Estimates for ideal, clean interfaces

At the ML-r²SCAN+rVV10 level, orthorhombic SrZnO₂(001) on top of fluorite CaF₂(111) shows an interfacial work of separation of 1.36 J m⁻². According to ML-r²SCAN+rVV10, cubic ZrB₁₂(111) on top of tetragonal Y₂BiO₂(001) has an interfacial work of separation of 3.88 J m⁻².